compound, space group, functional, bulk over shear modulus
triclinic Mg7CdZn24O32, P1, ML-DFT-r2SCAN, 3.3